compound & theory & remark & tensile modulus [GPa] \\
\hline
melt-quenched amorphous Te69In24Ga7 & ML-r²SCAN+rVV10 & a learned potential made the glass & 24.1 \\